Surrogate-model predictions

ML-predicted r2SCAN+rVV10 gives orthorhombic SrGa2Te4 (010) with a trigonal Ni2In3 (0001) overlayer (remark: this method failed a lab check: work of separation) an interface separation energy of 0.64 J m⁻².
ML-predicted r2SCAN+rVV10 predicts that tetragonal V3B2 (100) with a bcc Mo (110) overlayer has an interface separation energy of 5.71 J m⁻².